Machine-learning estimates, not calculations

compound	method	remark	work of separation W_sep [J/m²]
tetragonal ZrAl3 (001) grown on TiSi2 (001) (Fddd)	ML-predicted r2SCAN+rVV10	-	2.92
hexagonal VB2 (10-11) grown on 6H SiC (10-10)	ML-predicted r2SCAN+rVV10	this method failed a lab check: work of separation	3
cubic Cu3Au (110) grown on tetragonal Cr5B3 (001)	ML-predicted r2SCAN+rVV10	-	4.04
hexagonal Zr3Al3C5 (0001) grown on cubic LaS (100)	ML-predicted r2SCAN+rVV10	-	1.6
C15 ZrW2 (110) grown on cubic LaMg (110)	ML-predicted r2SCAN+rVV10	-	3.13
cubic YbHg (110) grown on β-NaN3 (11-20)	ML-predicted r2SCAN+rVV10	this method failed a lab check: work of separation	0.82
rhombohedral CuRhO2 (01-12) grown on cubic CrN (100)	ML-predicted r2SCAN+rVV10	-	2.99
antifluorite Na2O (111) grown on zircon-type HfSiO4 (100)	ML-predicted r2SCAN+rVV10	-	0.55
P6/mmm ZrB2(11-20) on Pm-3m CoAl(100)	ML-predicted r2SCAN+rVV10	-	5.5
I-42d CuInS2(101) on Cmcm KCuO2(110)	ML-predicted r2SCAN+rVV10	-	0.69
Fm-3m ScB12(111) on Pnma BaI2(001)	ML-predicted r2SCAN+rVV10	this method failed a lab check: work of separation	0.57
tetragonal Nb5Ge3 (110) grown on AlB2-type YSi2 (11-20)	ML-predicted r2SCAN+rVV10	-	2.9
hexagonal SrPd5 (10-10) grown on orthorhombic TiSi (001)	ML-predicted r2SCAN+rVV10	-	3.73
film of Au (001) on MgWO4 (010)	ML-predicted r2SCAN+rVV10	this method failed a lab check: a work of adhesion's change between two substrates	0.57
P4/nmm PaAs2(001) on Pm-3m CuAu3(100)	ML-predicted r2SCAN+rVV10	-	2.14
R-3 MgTiO3(01-12) on R-3m NaHF2(11-20)	ML-predicted r2SCAN+rVV10	-	0.96
Pm-3m NdHg(100) on Cmcm YGe(001)	ML-predicted r2SCAN+rVV10	-	1.9
cubic Ir3Ge7 (110) grown on cubic RbBr (110)	ML-predicted r2SCAN+rVV10	this method failed a lab check: work of separation	0.46
rock-salt KI (100) grown on wolframite InNbO4 (010)	ML-predicted r2SCAN+rVV10	-	0.71
film of Fe (110) on YAlO3 (010)	ML-predicted r2SCAN+rVV10	this method failed a lab check: a work of adhesion's change between two substrates	2.34
monoclinic ScTaO4 (110) grown on columbite MgNb2O6 (110)	ML-predicted r2SCAN+rVV10	-	1.4
Pm-3m HoRh(110) on I4/mcm Ni2B(101)	ML-predicted r2SCAN+rVV10	-	3.7
Pm-3n Mo3Ge(100) on Ama2 Sr2SnS4(100)	ML-predicted r2SCAN+rVV10	this method failed a lab check: work of separation	1.49
fluorite-type HgF2 (110) grown on orthorhombic InGaN2 (100) [wurtzite (11-20)]	ML-predicted r2SCAN+rVV10	-	1.77
P6/mmm TaB2(10-11) on Pm-3m Ni3Ge(110)	ML-predicted r2SCAN+rVV10	-	4.36
film of Pb (001) on OsO2 (101)	ML-predicted r2SCAN+rVV10	this method has passed no lab check, and failed one on pairs that react	1.05
Fm-3m Ag(100) on Pnma Ru2Si(001)	ML-predicted r2SCAN+rVV10	-	2.41
trigonal Ge2As2Te5 (0001) grown on trigonal PtS2 (0001)	ML-predicted r2SCAN+rVV10	-	0.3
P63/mmc AlTi4N3(0001) on Fd-3m PrMg2(111)	ML-predicted r2SCAN+rVV10	-	2.75
Fm-3m PbTe(110) on Fm-3m K2Se(111)	ML-predicted r2SCAN+rVV10	-	0.36
cubic PbTe (110) grown on monoclinic CuNbO3 (110)	ML-predicted r2SCAN+rVV10	-	0.67
cubic LiZn (111) grown on hexagonal Nb3Te4 (10-10)	ML-predicted r2SCAN+rVV10	-	1.22